At the ML-r2SCAN level, Ti5MoCo4 (space group P4/mmm) shows an absorptive part of the interband relative permittivity at 3 eV of 25.9.

According to ML-r2SCAN, MnTlP (space group P-62m) has an absorptive part of the interband relative permittivity at 3 eV of 14.2.